Estimates for ideal, clean interfaces

At the estimated r²SCAN+rVV10 level, an Ag(100) (Fm-3m)/BaZrO3(110) (Pm-3m) stack (remark: this method failed a lab check: work of separation) shows a work of separation per unit area of 0.84 J m⁻².

According to estimated r²SCAN+rVV10, a Tm(10-11) (P6_3/mmc)/Cr3Si(100) (Pm-3n) stack has a work of separation per unit area of 3.55 J m⁻².

At the estimated r²SCAN+rVV10 level, Fm-3m PtIn2(111) on R-3m SmSI(0001) (remark: this method failed a lab check: work of separation) shows a work of separation per unit area of 0.38 J m⁻².

At the estimated r²SCAN+rVV10 level, CuZn(110) on top of Zr-terminated ZrB2(0001) (remark: this method has passed no lab check, and failed one on pairs that react) shows an interface separation energy of 3.7 J m⁻².

According to estimated r²SCAN+rVV10, a MgCu2(110) (Fd-3m)/HfRu(100) (Pm-3m) stack has a work of separation per unit area of 3.7 J m⁻².

According to estimated r²SCAN+rVV10, a Mo5Ge3(101) (I4/mcm)/HfIr3(111) (Pm-3m) stack has a work of separation per unit area of 4.7 J m⁻².

According to estimated r²SCAN+rVV10, CuAu(101) on SnO2(110) (rutile structure) (remark: this method failed a lab check: a work of adhesion's change between two substrates) has an interface separation energy of 1.42 J m⁻².

According to estimated r²SCAN+rVV10, an Ag2O(110) (Pn-3m)/SnO2(110) (P4_2/mnm) stack has a work of separation per unit area of 1.14 J m⁻².